Surrogate-model predictions for known or invented materials

Crystal  Symmetry  Functional  Result
Cs3SiH5  No. 127  ML-DFT (r2SCAN)  cohesive energy (E_coh) 2.29 eV per atom
LuGaF6 (lutetium gallium fluoride)  No. 148  ML-r²SCAN+U  maximum longitudinal phonon frequency at the Gamma point 629 1/cm